Estimates for ideal, clean interfaces

film of cubic Nb$_{3}$Sn(111) on Mn5Si3-type Ti$_{5}$Si$_{3}$(0001) | surrogate r2SCAN+rVV10 | work of separation W$_{sep}$ 4.2 J m⁻²
film of orthorhombic MoP$_{2}$(010) on orthorhombic Ge$_{2}$ON$_{2}$(010) | surrogate r2SCAN+rVV10 (remark: this method failed a lab check: work of separation) | work of separation W$_{sep}$ 2.4 J m⁻²
film of cubic ZnSe(110) on cubic ZnAl$_{2}$O$_{4}$(100) | surrogate r2SCAN+rVV10 | work of separation W$_{sep}$ 1.8 J m⁻²
Fm-3m MgSe(100) on P63/mmc CuScO2(11-20) | surrogate r2SCAN+rVV10 | work of separation W$_{sep}$ 0.9 J m⁻²
film of monoclinic Cu$_{2}$SiS$_{3}$(010) on orthorhombic Sr$_{2}$SnS$_{4}$(100) | surrogate r2SCAN+rVV10 | work of separation W$_{sep}$ 0.8 J m⁻²
film of cubic RuAl(111) on rhombohedral PdCoO$_{2}$(0001) | surrogate r2SCAN+rVV10 | work of separation W$_{sep}$ 4.9 J m⁻²
film of cubic Nb$_{3}$Ge(100) on SiC(110) [F$\bar{4}$3m] | surrogate r2SCAN+rVV10 (remark: this method failed a lab check: work of separation) | work of separation W$_{sep}$ 3.6 J m⁻²
film of B2 PrHg(110) on rhombohedral B$_{13}$C$_{2}$(01$\bar{1}$5) | surrogate r2SCAN+rVV10 | work of separation W$_{sep}$ 2.8 J m⁻²
film of body-centered cubic Na(110) on trigonal SiTe$_{2}$(0001) | surrogate r2SCAN+rVV10 | work of separation W$_{sep}$ 1.2 J m⁻²
Ga(010)/SrMoO$_{4}$(112) stack | surrogate r2SCAN+rVV10 (remark: this method failed a lab check: a work of adhesion's change between two substrates) | work of separation W$_{sep}$ 0.7 J m⁻²
film of oP$_{10}$-CrB$_{4}$(001) on hexagonal Hf(0001) | surrogate r2SCAN+rVV10 | work of separation W$_{sep}$ 4.6 J m⁻²
P42/mnm SnO2(101) on P63/mmc WS2(0001) | surrogate r2SCAN+rVV10 | work of separation W$_{sep}$ 0.4 J m⁻²
R-3m NaInS2(10-11) on R-3m TlErS2(0001) | surrogate r2SCAN+rVV10 | work of separation W$_{sep}$ 0.4 J m⁻²
Pm-3m NdCd(111) on P63/mmc Ti3AlC2(0001) | surrogate r2SCAN+rVV10 | work of separation W$_{sep}$ 3 J m⁻²
film of α-Ga(001) on tetragonal Bi$_{2}$O$_{2}$Se(103) | surrogate r2SCAN+rVV10 (remark: this method failed a lab check: work of separation) | work of separation W$_{sep}$ 0.8 J m⁻²
film of orthorhombic TiSi(110) on 3C-Ag(111) | surrogate r2SCAN+rVV10 | work of separation W$_{sep}$ 2 J m⁻²
film of orthorhombic ScGe$_{2}$(010) on monoclinic LaTaO$_{4}$(001) | surrogate r2SCAN+rVV10 (remark: this method failed a lab check: work of separation) | work of separation W$_{sep}$ 1.4 J m⁻²
film of orthorhombic ZrGe$_{2}$(010) on tetragonal Ta$_{2}$B(001) | surrogate r2SCAN+rVV10 | work of separation W$_{sep}$ 4.7 J m⁻²
La(001)/ThO$_{2}$(110) stack | surrogate r2SCAN+rVV10 (remark: this method failed a lab check: a work of adhesion's change between two substrates) | work of separation W$_{sep}$ 1.5 J m⁻²
film of tetragonal PbClF(001) on rhombohedral RbNdSe$_{2}$(10$\bar{1}$1) | surrogate r2SCAN+rVV10 | work of separation W$_{sep}$ 0.3 J m⁻²
P4/nmm ZrS(001) on C2/m SrBi2O4(100) | surrogate r2SCAN+rVV10 (remark: this method failed a lab check: work of separation) | work of separation W$_{sep}$ 0.4 J m⁻²
film of ζ-Fe2N-type W$_{2}$C(101) on rhombohedral Bi(0001) | surrogate r2SCAN+rVV10 | work of separation W$_{sep}$ 2.2 J m⁻²
film of hexagonal Ru(0001) on α-GaF$_{3}$(0001) | surrogate r2SCAN+rVV10 (remark: this method failed a lab check: work of separation) | work of separation W$_{sep}$ 1.8 J m⁻²
film of tetragonal CaHCl(001) on orthorhombic Sr$_{2}$Ta$_{2}$O$_{7}$(010) | surrogate r2SCAN+rVV10 | work of separation W$_{sep}$ 0.5 J m⁻²